Ag(001) coating on LiF(110) (rock salt type) by ML-r2SCAN+rVV10 with HSE06 band edges -> n-type barrier height 6.0 eV
CuPd(110) coating on Al2SiO5(101) (andalusite type) by ML-r2SCAN+rVV10 with HSE06 band edges -> n-type barrier height 3.2 eV
La(001) on Al2O3(0001) (corundum structure) by ML-r2SCAN+rVV10 with HSE06 band edges -> n-type barrier height 3.3 eV
W(110) coating on YAlO3(010) (orthorhombic perovskite type) by ML-r2SCAN+rVV10 with HSE06 band edges -> n-type barrier height 3.5 eV
Pd(111) coating on NaTaO3(010) (orthorhombic perovskite type) by ML-r2SCAN+rVV10 with HSE06 band edges -> n-type barrier height 1.1 eV
Sb(0001) coating on WO3(001) (monoclinic tungsten trioxide type) by ML-r2SCAN+rVV10 with HSE06 band edges -> n-type barrier height 0.4 eV
V(110) on LiYF4(112) (scheelite structure) by ML-r2SCAN+rVV10 with HSE06 band edges -> n-type barrier height 3.5 eV
In(101) coating on KCl(001) (rock salt type) by ML-r2SCAN+rVV10 with HSE06 band edges -> n-type barrier height 2.7 eV
Ni(111) coating on SiC(11−20) (4H structure) by ML-r2SCAN+rVV10 with HSE06 band edges -> n-type barrier height 1.6 eV
Ir(111) coating on AlN(11−20) (wurtzite type) by ML-r2SCAN+rVV10 with HSE06 band edges -> n-type barrier height 3.3 eV
Sb(0001) coating on Sr-terminated SrHfO3(101) (orthorhombic perovskite type) by ML-r2SCAN+rVV10 with HSE06 band edges -> n-type barrier height 3.8 eV
Ir(111) coating on HfGeO4(112) (scheelite type) by ML-r2SCAN+rVV10 with HSE06 band edges -> n-type barrier height 3.1 eV
Pt(111) on C(001) (diamond structure) by ML-r2SCAN+rVV10 with HSE06 band edges -> n-type barrier height 4.5 eV
La(111) coating on LiTaO3(11−20) (lithium niobate type) by ML-r2SCAN+rVV10 with HSE06 band edges -> n-type barrier height 0.7 eV
Ni(111) coating on CaMoO4(112) (scheelite type) by ML-r2SCAN+rVV10 with HSE06 band edges -> n-type barrier height 0.8 eV
Pb(111) coating on C(111) (diamond structure) by ML-r2SCAN+rVV10 with HSE06 band edges -> n-type barrier height 3.8 eV